Values estimated by a neural network for known or invented materials (not first-principles results).

Cu₃Sn (100)/Cu (100) stack, lattice match 4
functional: ML-r2SCAN+rVV10
remark: this method failed a lab check
work of separation (WoS): 2.9 J/m2

In(NO₃)₃ (indium trinitrate) (Cc), F substituting for O
functional: ML-r2SCAN with HSE06 band edges
remark: further charges may be stable
transition level ε(0/−1) measured from the VBM: 2.8 eV

CsK2SrI2Br3 (P21/c), (10-2) surface
functional: ML-r2SCAN+rVV10
specific surface energy: 0.2 J/m2

La₄TiZn₂Pd₂Au₆ (R3̄m)
functional: ML-revTPSS
formation energy: -0.7 eV/atom

AgMgInSe₃ (Cm)
functional: ML-DFT (r2SCAN)
ε(0): 9

Ti₂Co (P3̄m1), V_Ti migration, path: the easiest
functional: ML-r2SCAN on a learned potential's paths
diffusion energy barrier: 0.5 eV

Zr₅₉Al₁₈Fe₁₂Cu₁₁ glass
functional: ML-DFT (r2SCAN)
remark: a learned potential made the glass
energy of formation from the elements: -0.1 eV/atom

Rh₂InH₂ (I4/mmm)
functional: ML-r2SCAN+rVV10
shear elastic modulus: 64 GPa

SrSn₀.₅Ge₀.₅O₃/Sr₀.₅Ca₀.₅SnO₃, coherently strained to (001)-oriented LaAlO₃
functional: an ML model of a dielectric-dependent hybrid + spin-orbit coupling
remark: this method failed a lab check
band offset CBM(second layer) − CBM(first layer): 0.9 eV

BaSe (barium monoselenide) (Fm3̄m), P substituting for Se
functional: ML-hybrid DFT (HSE06)
remark: further charges may be stable
transition level ε(0/−1) measured from the VBM: 1.4 eV

Fe4Co5 (I4/mmm)
functional: ML-DFT (r2SCAN)
free-carrier plasma frequency: 6.8 eV

CaTa₄S₈ (P6₃/mmc)
functional: ML-DFT (r2SCAN)
estimated VBM–CBM gap: 0.0 eV

CsPbVSe₄ (Pnma)
functional: ML-hybrid DFT (HSE06)
estimated VBM–CBM gap: 2.0 eV

Ba₂Ca₂In₁₀Ag₃Pt₃(131) surface (Fmmm)
functional: ML-DFT (r2SCAN)
work function φ: 3.6 eV

Ag4SeTe (P4mm)
functional: ML-DFT (r2SCAN)
optical permittivity ε_opt: 10

LaRh2 on Si(001)
functional: ML-r2SCAN with HSE06 band edges
remark: this method failed a lab check
ΦBn: 0.5 eV

Ag (100)–monolayer GaTe interface
functional: ML-r2SCAN+rVV10
energy per unit area to separate the interface into unrelaxed slabs: 0.6 J/m2

CaSi(PO₄)₂ (C2/m)
functional: ML-DFT (r2SCAN)
hole effective mass mh*: 2.0 m_0

amorphous Ta₂O₅-Al₂O₃-ZrO₂ (molar ratio 73.1:19.2:7.7)
functional: ML-r2SCAN+rVV10
remark: a learned potential made the glass
energy of formation from the elements: -3.1 eV/atom

Ir (iridium) (Fm3̄m), isolated Cu impurity
functional: ML-DFT (r2SCAN)
enthalpy of dissolution of the solute from its elemental form: 0.5 eV

amorphous Ta81Ti19 oxide
functional: ML-DFT (r2SCAN)
remark: a learned potential made the glass
εs: 21

SrNb₄O₆ (001)/BaMg₂P₂ (0001) stack
functional: ML-r2SCAN+rVV10
remark: this method failed a lab check
work of separation (WoS): 1.2 J/m2

Al7Ge2P7 (R3m), Al on P's site
functional: ML-DD-RSH-CAM
remark: further charges may be stable
transition level ε(+1/0) measured from the VBM: 0.5 eV

Li2FeSiSe4 (Pc), (010) surface, from the bulk band edges
functional: ML-DFT (r2SCAN)
E_vac − E_VBM: 5.3 eV